ML-r2SCAN gives a (11-26)-oriented surface of Ga₆Ti₇ (R-3m, no. 166) a surface energy of 1.84 J/m².

ML-r²SCAN+rVV10 with HSE06 band edges gives Fe on Ce's site in CeNBr (P4/nmm) (remark: further charges may be stable) a transition level above valence band (+1/0) of 0.74 eV.

ML-r²SCAN+rVV10 predicts that F₉H₅O₄Si₅Te (P2₁2₁2₁, no. 19) has a mean electron effective mass of 7.8 electron masses.

ML-r²SCAN+rVV10 predicts that a (311)-oriented surface of Cl₄Li₂Mg (Fd-3m, no. 227) has an ionization potential of 7.53 eV.

ML-HSE06 predicts that interstitial H in LaNb7O12 (P21/c) (remark: further charges may be stable) has a transition level above valence band (+1/0) of 1.15 eV.

ML-r2SCAN gives a (102)-oriented surface of Ti₂ZnZr (P4/mmm, no. 123) a work function of 4.12 eV.

ML-HSE06 gives S on Fe's site in KFeSeS (Cc) (remark: further charges may be stable) a transition level above valence band (+1/0) of 0.57 eV.

ML-r²SCAN+rVV10 with HSE06 band edges gives C2/m Y₂Si₂O₇(110) with a Fm-3m TiN(100) overlayer, fit 2 (remark: this method failed a lab check) an electron barrier of 1.71 eV.

ML-r2SCAN gives La2Fe2O5S2 (C2/m) an electronic permittivity of 6.17.

ML-r2SCAN predicts that amorphous Mg72Si20Ti4Sc4 oxide (remark: a learned potential made the glass) has a formation energy of -2.94 eV/atom.

ML-r²SCAN+rVV10 predicts that AlAu₂Ba₂Ca₄ (Fmmm, no. 69) has a bulk modulus of 25.6 GPa.

ML-r²SCAN+rVV10 gives monolayer PtTe2 on TaSe2 a unrelaxed work of separation of 0.34 J/m².

ML-r²SCAN+rVV10 gives AsGeInS (C2/m, no. 12) a bulk modulus of 31.4 GPa.

ML-r²SCAN+rVV10 gives amorphous Zr₀.₅₈Sr₀.₃₄Si₀.₀₈O₁.₁₄₆N₀.₃₄₂ (remark: a learned potential made the glass) a Young's modulus of 94 GPa.

ML-r²SCANh gives NbAlSnO6 (Pmm2) an electronic permittivity of 4.26.

ML-r2SCAN predicts that a neutral Na vacancy defect (VNa) in CuNaSe (Pnma, no. 62) (Na-rich chemical potentials) has a formation energy of 1.91 eV.